Learned estimates of DFT results for real and hypothetical materials.

When MgGeP2(100) [I-42d] with a CsF(100) [Fm-3m] overlayer is calculated with ML-r2SCAN+rVV10 (remark: this method failed a lab check), the work of separation is 0.44 J/m². When Pm-3m TiIr3(100) on Cc Cu2SiSe3(010) is calculated with ML-r2SCAN+rVV10 (remark: this method failed a lab check), the work of separation is 3.10 J/m². We ran ML-r2SCAN+rVV10 on P4/mmm TiAl(001) on I41/amd Sn(101) (remark: this method failed a lab check) and found that its work of separation is 3.31 J/m². When Amm2 BaTiO3(010) on P6/mmm ScB2(10-11) is calculated with ML-r2SCAN+rVV10 (remark: this method failed a lab check), the work of separation is 1.92 J/m². We ran ML-r2SCAN+rVV10 on P2/c InNbO4(010) on Pnma SnS(100) (remark: this method failed a lab check) and found that its work of separation is 0.56 J/m². When Cmcm SnSe(010) on Pnma Ca3AsN(100) is calculated with ML-r2SCAN+rVV10 (remark: this method failed a lab check), the work of separation is 1.07 J/m². We ran ML-r2SCAN+rVV10 on Ho2O3(110) [Ia-3] with a ThNi2(10-11) [P6/mmm] overlayer (remark: this method failed a lab check) and found that its work of separation is 1.78 J/m². We ran ML-r2SCAN+rVV10 on PbBrF(001) [P4/nmm] with an YNbO4(22-1) [C2/c] overlayer (remark: this method failed a lab check) and found that its work of separation is 0.65 J/m². We ran ML-r2SCAN+rVV10 on MgSe(100) [Fm-3m] with a GaPO4(0001) [P3_121] overlayer (remark: this method failed a lab check) and found that its work of separation is 1.35 J/m². When Sb2S3(100) [Pnma] with a C(111) [Fd-3m] overlayer is calculated with ML-r2SCAN+rVV10 (remark: this method failed a lab check), the work of separation is 2.14 J/m². When Gd2BiO2(001) [I4/mmm] with a Cu6Sn5(001) [C2/c] overlayer is calculated with ML-r2SCAN+rVV10 (remark: this method failed a lab check), the work of separation is 2.31 J/m². When Ta2O5(110) [C2/c] with a CdBr2(0001) [P6_3mc] [4H polytype] overlayer, lattice match 2 is calculated with ML-r2SCAN+rVV10 (remark: this method failed a lab check), the work of separation is 0.29 J/m². We ran ML-r2SCAN+rVV10 on Rh2P(111) [Fm-3m] with a MoTe2(0001) [P6_3/mmc] overlayer (remark: this method failed a lab check) and found that its work of separation is 1.12 J/m². When SrCaSi(001) [Pnma] with a TiC(100) [Fm-3m] overlayer, lattice match 2 is calculated with ML-r2SCAN+rVV10 (remark: this method failed a lab check), the work of separation is 1.17 J/m². When InP(100) [F-43m] with a TaN(10-10) [P-6m2] overlayer is calculated with ML-r2SCAN+rVV10 (remark: this method failed a lab check), the work of separation is 0.92 J/m². We ran ML-r2SCAN+rVV10 on Rb2PtS2(001) [Immm] with a BaSi2O5(100) [Pnma] overlayer, lattice match 3 (remark: this method failed a lab check) and found that its work of separation is 0.75 J/m².